# Learned estimates of DFT results for known or invented materials (not calculations)

Calculations on Ca₁₁NaSb₆ (P4/nmm, #129) with ML-r2SCAN+rVV10 yield a net moment of 0.069 μB/atom. With ML-r²SCAN, we obtain for Y2CuSi3 (P3m1) a bulk over shear modulus of 1.43. Calculations on α-disodium disilicate with ML-r²SCAN yield a reflectance below the gap of 0.0427. With ML-r²SCAN, we obtain for GaCuLiF₆ (C2/c, #15) a distance to the next valence band of its spin of 0.004 eV.